Estimates, from a fitted model

Table. ML-estimated characteristic Debye temperature [K].
La2Co7 is 239
Co3Lu2N5 is 397
AlBeNa3C2O8 is 508
Hg4Cl7 is 114
Fe2Zn2Ce is 260
Ba0.86Sr0.14Pb3 is 130
Sr2Cl2NiSe2O2 is 211
Hg0.5Zn0.5O1.043 is 207
LiNd3B7 is 528
V2BiC (P63/mmc) is 306
PdBr is 158
SrFe2Si2 is 384
PdONd is 272
SiTe2W5 (I4/mcm) is 225
Cu3RhLa (#107) is 241
Ga0.15In0.85Bi is 135